- orthorhombic In4Se3 (Pnnm), temperature: 300 K: ML-r²SCAN+rVV10 lattice thermal conductivity (c) 0.88 W/(m K)
- monoclinic K2CdP2O7 (C2/c), temperature: 300 K: ML-DFT-r2SCAN lattice thermal conductivity (c) 1.18 W/(m K)
- orthorhombic CdBeTe2 (Pca2_1), temperature: 300 K: ML-r²SCAN+rVV10 lattice thermal conductivity (c) 5.5 W/(m K)
- trigonal ZnCo2F6 (P-31m), temperature: 300 K: ML-r²SCAN+U lattice thermal conductivity (c) 6.1 W/(m K)